Formula & Space group & Theory & Hole mass parallel to the c-axis [m₀] \\
\hline
Li$_2$UNpN$_4$ & I$\bar{4}$m2 & ML-DFT-r2SCAN & 5.0 \\
Fr$_2$TlF$_5$ & P4/mmm & ML-DFT-r2SCAN & 2.77 \\